Machine-learning estimates, not calculations

Within surrogate r²SCAN+rVV10, a trigonal CaZn2As2(0001)/rhombohedral RbErO2(0001) stack is found to have a work of separation of 0.27 J/m².
Pm-3n V3Sb(111) on Pm-3m MgAu(111) was studied in surrogate r²SCAN+rVV10, where its work of separation equals 2.7 J/m².
Within surrogate r²SCAN+rVV10, a tetragonal SrS2(112)/orthorhombic BaMgF4(010) stack is found to have a work of separation of 0.9 J/m².
Y(0001)/rock salt-type ZrN(001) was studied in surrogate r²SCAN+rVV10 (remark: this method has passed no lab check, and failed one on pairs that react), where its work of separation equals 2.39 J/m².
Within surrogate r²SCAN+rVV10, P4/nmm ZrS(001) on Pm-3n W(100) is found to have a work of separation of 3.28 J/m².
a cubic LuPd(110)/cubic IrAs3(110) stack was studied in surrogate r²SCAN+rVV10 (remark: this method failed a lab check: work of separation), where its work of separation equals 2.56 J/m².
a TaN(10-10) (P-62m)/rhombohedral MoB2(10-14) stack was studied in surrogate r²SCAN+rVV10, where its work of separation equals 3.8 J/m².
Pm-3m SrTl(100) on Pm-3m ScAl3(100) was studied in surrogate r²SCAN+rVV10, where its work of separation equals 2.05 J/m².